Estimates, from a fitted model

ML-estimated modulus of elasticity [GPa]:
V0.3Ti0.7N, 419
La0.7Bi5.3WO12, 89
In0.95Sb0.05, 24.7
Ta0.72V0.28C, 503
CdWN2, 265
CrNiI, 51
ZrAl0.328In0.492, 154
Lu0.98Tm0.02AlCu2, 123
Ni0.6Ge0.4, 171
Ta0.79Ti0.21N, 481
Zr4AlC3 (space group P6_3/mmc), 279
C4FeHf6Si, 304
Nb3.58Si0.42, 190
SbCoYb, 112
NaFe0.82Cu0.18As, 67
Ti4MnC4N, 403